README: all listed values are machine-learned estimates of what the stated method would give and should not be cited as calculations or measurements. Some random noise has been added.

For Cl on O's site next to interstitial Pt in MgO (Fm-3m), surrogate DFT-HSE06 gives the E<sub>b</sub> (positive if bound) for neutral defects as 0.8 eV.
If surrogate DFT-HSE06 is used for zinc on the magnesium site paired with a vanadium interstitial defect in MgO, the resulting binding energy (neutral pair from neutral constituents, positive means attraction) is 2.4 eV.
Surrogate DFT-HSE06 | the complex formed by the Sc interstitial and the Zn interstitial in 4H-SiC | binding energy (energy released on pairing) for neutral pair from neutral constituents | 0.98 eV
System: the complex formed by Co at the Ga position and In at the Ga position in alpha-gallium(III) nitride; functional: surrogate DFT-HSE06; binding energy (positive if they attract) (between neutral defects): about 0.5 eV.
